Machine-learning estimates, not calculations

| compound | method | remark | interfacial work of separation [J m-2] |
|---|---|---|---|
| Fm-3m Cu(111) on Fm-3m K2SiF6(111) | surrogate r2SCAN+rVV10 | this method failed a lab check: work of separation | 0.24 |
| C2/m AlNbO4(20-1) on Fm-3m MgO(100) | surrogate r2SCAN+rVV10 | - | 0.57 |
| P4/mbm Nb3Si2(100) on P63/mmc Tc(10-10) | surrogate r2SCAN+rVV10 | - | 4.57 |
| P4/mmm TiAlN2(110) [rock salt (100)] on Pm-3m LiTl(110) | surrogate r2SCAN+rVV10 | - | 0.88 |
| Nb3B2 (100)/Ni2Si (101) junction | surrogate r2SCAN+rVV10 | - | 4.58 |
| P63/mcm Zr5Al3C(10-10) on I4/mcm Mo5Si3(110) | surrogate r2SCAN+rVV10 | - | 3.52 |
| P63/mcm Y5Ge3(0001) on Fm-3m SrCl2(111) | surrogate r2SCAN+rVV10 | this method failed a lab check: work of separation | 0.81 |
| Cu2SnTe3 (010)/SnO2 (101) junction | surrogate r2SCAN+rVV10 | this method failed a lab check: work of separation | 0.61 |
| Zr2Se (100)/BaO2 (001) junction | surrogate r2SCAN+rVV10 | this method failed a lab check: work of separation | 2.23 |
| TmTl (110)/AgInS2 (101) junction | surrogate r2SCAN+rVV10 | this method failed a lab check: work of separation | 1.84 |
| P4/mmm Sr2Nb5O9(001) on Ccce AuSn4(010) | surrogate r2SCAN+rVV10 | - | 0.95 |
| V(110) on Si-ended RuSi(111) (caesium chloride structure) | surrogate r2SCAN+rVV10 | this method has passed no lab check, and failed one on pairs that react | 4.5 |
| LuIr2 (111)/Mo2C (010) junction | surrogate r2SCAN+rVV10 | - | 4.64 |
| KNbO3 (100)/La2GeI2 (0001) junction | surrogate r2SCAN+rVV10 | - | 0.26 |
| KBr (001) with a Sr (111) overlayer | surrogate r2SCAN+rVV10 | this method failed a lab check: a work of adhesion's change between two substrates | 0.22 |
| P63/mmc Ti2InN(10-10) on Fm-3m Cu(100) | surrogate r2SCAN+rVV10 | - | 1.89 |